Output of a DFT surrogate for known or invented materials

a-Si30Sc4.9Sr3O45.3N16.8 was studied in an ML model of a learned potential, where its density ρ equals 2.8 g/cm³. Within an ML model of a learned potential, amorphous Mg8Ge8Se84 is found to have a density ρ of 4.0 g/cm³. amorphous germanium-silicon-sulfur (14 at.% Ge, 13 at.% Si and 73 at.% S) was studied in an ML model of a learned potential, where its density ρ equals 1.9 g/cm³. Within an ML model of a learned potential, amorphous Si93Sc7 oxynitride with 23% N is found to have a density ρ of 2.5 g/cm³. Within an ML model of a learned potential, amorphous gallium-germanium-tellurium-selenium (10 at.% Ga, 15 at.% Ge, 59 at.% Te and 16 at.% Se) is found to have a density ρ of 5.2 g/cm³. Within an ML model of a learned potential, amorphous Si17Ge23As6Te54 is found to have a density ρ of 4.8 g/cm³. Within an ML model of a learned potential, amorphous Ta-doped SiO2 (9 cation % Ta) is found to have a density ρ of 2.6 g/cm³. a-La-Al-Si-O (cation ratio La:Al:Si = 44:37:19) was studied in an ML model of a learned potential, where its density ρ equals 4.5 g/cm³. Within an ML model of a learned potential, amorphous germanium-silicon-tellurium (54 at.% Ge, 7 at.% Si and 39 at.% Te) is found to have a density ρ of 5.0 g/cm³. amorphous Al40Y32Si17Ta11 oxide was studied in an ML model of a learned potential, where its density ρ equals 4.3 g/cm³. a-La-Ga-Si-O (cation ratio La:Ga:Si = 45:38:17) was studied in an ML model of a learned potential, where its density ρ equals 5.0 g/cm³. Within an ML model of a learned potential, a-Mg16.6Si16.6Sc7.6Sr4O34.7N20.4 is found to have a density ρ of 3.2 g/cm³.